Machine-learning estimates for materials that may not exist.

| Compound | Space group | System | Method | Remark | Ionization potential [eV] |
|---|---|---|---|---|---|
| trigonal Cu3KS2(0001) surface | P-3m1, No. 164 | - | ML-r2SCAN+rVV10 | - | 3.16 |
| tetragonal BaLiAs(001) surface | P4/nmm, No. 129 | - | ML-r2SCAN+rVV10 | - | 2.02 |
| triclinic Al4Nd2O8ICl(100) surface | P-1, No. 2 | - | ML-r2SCAN+rVV10 | 4f levels left out | 6.57 |
| monoclinic MoY3N5(001) surface | P2_1/m, No. 11 | - | ML-r2SCAN meta-GGA | - | 4.95 |
| AlInO3 | P63cm | (11-20) surface | ML-r2SCAN+rVV10 | - | 6.41 |
| orthorhombic Al4TlAs5(510) surface | C222_1, No. 20 | - | ML-r2SCAN+rVV10 | - | 5.43 |
| orthorhombic Be2HgS3(100) surface | Imm2, No. 44 | - | ML-r2SCAN meta-GGA | - | 6.36 |
| tetragonal titanium orthosilicate (TiSiO4) | I-4, No. 82 | (100) surface plane | ML-r2SCAN meta-GGA | - | 8.49 |
| Rb2NdIO6 | Fm-3m | (100) surface | ML-r2SCAN+rVV10 | 4f levels left out | 4.35 |
| BaPtS2 | I4122 | (112) surface | ML-r2SCAN meta-GGA | - | 4.40 |
| AgCa2BS4 | Pmn21 | (100) surface | ML-r2SCAN meta-GGA | - | 5.28 |
| monoclinic EuCrO5H(130) surface | P2_1/c, No. 14 | - | ML-r2SCAN meta-GGA | - | 7.21 |
| monoclinic NiEu2BaO5(100) surface | P2_1/c, No. 14 | - | ML-r2SCAN meta-GGA | - | 3.71 |
| tetragonal TaRbFr2Te4(001) surface | I-42m, No. 121 | - | ML-r2SCAN+rVV10 | - | 4.35 |
| orthorhombic LaTeO3Cl(100) surface | Pnma, No. 62 | - | ML-r2SCAN+rVV10 | - | 7.09 |
| monoclinic MoCu2F7(001) surface | P2_1, No. 4 | - | ML-r2SCAN+U | - | 7.06 |
| LiBWO5 | P-1 | (100) surface | ML-r2SCAN meta-GGA | - | 7.52 |
| orthorhombic SnAu2SrSe4(011) surface | C222_1, No. 20 | - | ML-r2SCAN+rVV10 | - | 5.86 |
| Cs3TlPu2Te6 | C2/c | (010) surface | ML-r2SCAN meta-GGA | - | 3.92 |
| tetragonal PdLa2BaO5(101) surface | P4/mbm, No. 127 | - | ML-r2SCAN+rVV10 | - | 3.89 |
| CaGdGeH | P3m1 | (11-20) surface | ML-r2SCAN+rVV10 | - | 3.29 |
| monoclinic Sn3SrF12(11-2) surface | C2, No. 5 | - | ML-r2SCAN+U | - | 7.69 |
| CuInGa4Se8 | P-6 | (41-50) surface | ML-r2SCAN+rVV10 | - | 5.57 |
| triclinic Tl2Sb3Te2Pb3O18(100) surface | P-1, No. 2 | - | ML-r2SCAN meta-GGA | - | 5.94 |